{"compound": "Cs3Ti3CuMoPt3", "space_group": "P2_1/m", "method": "ML-DFT (r2SCAN)", "plasma frequency [eV]": 1.93}